NaPb2AcSe4 (I4/mmm) by ML-r2SCAN+rVV10 → CBM effective mass 0.183 m_e
Ru$_{3}$Zn (Pbcm, orthorhombic) by ML-r²SCAN → formation energy 0.04 eV per atom
O$_{5}$Sb (Cmmm, orthorhombic) by ML-r²SCAN → predicted E$_{gap}$ 0.03 eV
R$\bar{3}$m NaLuS$_{2}$(10$\bar{1}$4)/P2$_{1}$/c TaON(100) by ML-r2SCAN+rVV10 with HSE06 band edges → E$_{v}$(NaLuS$_{2}$) - E$_{v}$(TaON) 1.24 eV
Ca$_{3}$Sn$_{2}$O$_{7}$ (P3m1, trigonal), $\mathrm{O_{i}}$ diffusion, path: the easiest by ML-r2SCAN on a learned potential's paths → migration energy ΔE$_{m}$ 1.24 eV
LiYF$_{4}$(112)/La(001) interface by ML-r2SCAN+rVV10 with HSE06 band edges → φ$_{Bn}$ 2.47 eV
glassy aluminum silicon hafnium oxynitride (Al$_{0.53}$Si$_{0.33}$Hf$_{0.14}$O$_{1.535}$N$_{0.133}$) by ML-r2SCAN+rVV10 (remark: a learned potential made the glass) → dens. 3.94 g/cm^3
SrHfTe$_{4}$ (Cmcm, orthorhombic) by ML-HSE06 → predicted E$_{gap}$ 0.00 eV
Pm$\bar{3}$m LaB$_{6}$(111)/F$\bar{4}$3m TiPtGe(110) by ML-r2SCAN+rVV10 (remark: this method failed a lab check) → W$_{sep}$ 2.28 J m⁻²
Y4Sc3V7O23 (P21/c), Sc migration by the vacancy mechanism, charge: 3, path: the easiest by ML-r2SCAN+U on a learned potential's paths → migration energy ΔE$_{m}$ 2.52 eV
Sr$_{2}$Ga$_{7}$Si (P$\bar{4}$m2, tetragonal) by ML-GGA-PBEsol → shear modulus μ 27.8 GPa
glassy Hf$_{0.64}$Ba$_{0.36}$O$_{1.64}$ by ML-r²SCAN (remark: a learned potential made the glass) → static relative permittivity ε$_{r}$ 16.0
Sr$_{4}$Bi$_{2}$O (I4mm, tetragonal) by ML-r2SCAN+rVV10 (remark: without LO-TO splitting) → ω$_{max}$(Γ) 280 cm^-1
glassy Se$_{0.74}$Ga$_{0.17}$Si$_{0.09}$ by ML-r²SCAN (remark: a learned potential made the glass) → static relative permittivity ε$_{r}$ 9.2
glassy Si$_{0.87}$Mg$_{0.1}$Ta$_{0.03}$O$_{x}$ by ML-r2SCAN with HSE06's shift (remark: a learned potential made the glass; this method failed a lab check) → predicted band gap energy by the Tauc method 6.21 eV
Rh on AlGaN2(000-1) by ML-r2SCAN with HSE06 band edges (remark: this method failed a lab check) → φ$_{Bn}$ 2.16 eV
Sb2S3 (100)/Cs2PtCl6 (111) by ML-r2SCAN+rVV10 with HSE06 band edges → E$_{v}$(Sb$_{2}$S$_{3}$) - E$_{v}$(Cs$_{2}$PtCl$_{6}$) 1.82 eV
MgCu$_{8}$In$_{3}$ (R3m, rhombohedral) by ML-r²SCAN → formation energy -0.06 eV per atom
CuSi2P3 (Cc), Mg on Cu's site by ML-HSE06 (remark: further charges may be stable) → transition level ε(+/0) measured from the VBM 0.95 eV
glassy Ti$_{0.56}$Ta$_{0.44}$O$_{2.22}$ by ML-r2SCAN with HSE06's shift (remark: a learned potential made the glass; this method failed a lab check) → predicted band gap energy by the Tauc method 4.19 eV
Sr4SbP3O5 (P-4) by ML-r²SCAN → shear modulus μ 26.2 GPa
In$_{0.5}$Ga$_{0.5}$As$_{0.0625}$Sb$_{0.9375}$/In$_{0.25}$Al$_{0.625}$Ga$_{0.125}$Sb interface, strained to InAs (001) by ML-HSE06 + spin-orbit coupling (remark: this method failed a lab check) → E$_{c}$(In$_{0.25}$Al$_{0.625}$Ga$_{0.125}$Sb) - E$_{c}$(In$_{0.5}$Ga$_{0.5}$As$_{0.0625}$Sb$_{0.9375}$) 0.60 eV
BeGe2P2 (Pnna), at 300 K by ML-r2SCAN+rVV10 → lattice thermal conductivity without isotope scattering 35 W/(m·K)
amorphous Si59La31Ni10 by ML-r²SCAN (remark: a learned potential made the glass) → dens. 5.32 g/cm^3